Rough figures, taken from calculations and perturbed at random

Crystal & Symmetry & System & Method & Remark & Result \\
\hline
InGaZnO4 & P2/m & Ga occupying one Zn site and the V_Zn defect on neighbouring sites, an ordered alloy & approximate HSE06 & the host may rearrange around Ga_Zn–v_Zn(+2); a lower state of Ga_Zn–v_Zn(+2) may be missing & transition level above valence band (+2/-1) 1.39 eV \\
wurtzite GaN & P63mc & nearest-neighbor pair of germanium replacing a gallium atom and carbon replacing a nitrogen atom & approximate HSE06 & - & +1/0 charge-state transition energy above the VBM 0.28 eV \\
monoclinic HfO2 & - & Nb_Hf substitutional defect and N substituting for O on neighbouring sites & approximate HSE06 & - & position of the 0/-1 level above the VBM 4.67 eV \\
4H-SiC & - & Al on the Si site next to a vacant Si site & approximate HSE06 & Al_Si–v_Si(+1) can rearrange into a lower defect; Al_Si–v_Si(0) can rearrange into a lower defect; Al_Si–v_Si can rearrange into a lower defect; at or just beyond a band edge in HSE06 & thermodynamic +1/0 level above the valence band -0.22 eV \\
monoclinic ZrO2 & - & chlorine replacing an oxygen atom next to a V_Zr vacancy & approximate HSE06 & Cl_O–v_Zr(+1) can rearrange into a lower defect; the host may rearrange around Cl_O–v_Zr(+1); Cl_O–v_Zr can rearrange into a lower defect & thermodynamic charge transition level (+1/-1) from the valence band 1.24 eV \\